compound  theory  conduction-band edge of the film above that of the substrate [eV]
film of cubic Li3NbO4(100) on tetragonal CuInS2(101)  ML-r2SCAN+rVV10 with HSE06 band edges  1.85
film of rhombohedral Bi2GeTe4(0001) on monoclinic Cu2GeSe3(010)  ML-r2SCAN+rVV10 with HSE06 band edges  -0.25
R-3c TeO3(01-12) on Fd-3m Y2Ti2O7(100)  ML-r2SCAN+rVV10 with HSE06 band edges  -2.46
film of trigonal Mg3Sb2(0001) on tetragonal K2HgO2(110)  ML-r2SCAN+rVV10 with HSE06 band edges  0.14
film of tetragonal Ba2ZrS4(001) on cubic Cu3NbS4(110), lattice match 2  ML-r2SCAN+rVV10 with HSE06 band edges  -1.40
film of monoclinic Zn2V2O7(110) on cubic Ca3SnO(110)  ML-r2SCAN+rVV10 with HSE06 band edges  -0.48
film of hexagonal LiO(10-12) on cubic Si(110), lattice match 2  ML-r2SCAN+rVV10 with HSE06 band edges  1.41
film of monoclinic HfO2(10-1) on tetragonal HfGeO4(001)  ML-r2SCAN+rVV10 with HSE06 band edges  0.34
film of cubic Li2S(111) on trigonal SnSe2(0001)  ML-r2SCAN+rVV10 with HSE06 band edges  3.62
film of cubic Ag3PO4(100) on hexagonal LaSeF(10-10)  ML-r2SCAN+rVV10 with HSE06 band edges  -1.39
film of orthorhombic SrZnO2(001) on tetragonal SnO2(100), lattice match 3  ML-r2SCAN+rVV10 with HSE06 band edges  1.94
film of cubic SiGe(110) on cubic PbSe(100)  ML-r2SCAN+rVV10 with HSE06 band edges  0.95
Fm-3m KBr(100) on Pnma SrZnO2(001)  ML-r2SCAN+rVV10 with HSE06 band edges  0.52
film of hexagonal MoS2(0001) on orthorhombic Si2CN4(100)  ML-r2SCAN+rVV10 with HSE06 band edges  -3.06
film of tetragonal SrO2(001) on hexagonal BN(0001)  ML-r2SCAN+rVV10 with HSE06 band edges  -0.19
film of rhombohedral AgScO2(0001) on tetragonal LaOCl(001)  ML-r2SCAN+rVV10 with HSE06 band edges  1.46
film of orthorhombic SiSe2(110) on cubic BaSnO3(110)  ML-r2SCAN+rVV10 with HSE06 band edges  1.21
film of trigonal CaCd2P2(10-11) on triclinic Bi4O7(010)  ML-r2SCAN+rVV10 with HSE06 band edges  1.00
film of hexagonal MoSe2(0001) on cubic Mg2Ge(110)  ML-r2SCAN+rVV10 with HSE06 band edges  0.20
film of orthorhombic As2O5(110) on cubic HfO2(111)  ML-r2SCAN+rVV10 with HSE06 band edges  -2.37
Fm-3m CaSe(100) on P42/ncm AuBr(001)  ML-r2SCAN+rVV10 with HSE06 band edges  1.12
film of cubic BaSnO3(110) on rhombohedral B(11-20)  ML-r2SCAN+rVV10 with HSE06 band edges  -2.88
film of hexagonal InGaO3(0001) on orthorhombic BaZnOS(110), lattice match 2  ML-r2SCAN+rVV10 with HSE06 band edges  -2.63
P42/n Ag4SiO4(111) on Pnnm FeSe2(001)  ML-r2SCAN+rVV10 with HSE06 band edges  -0.66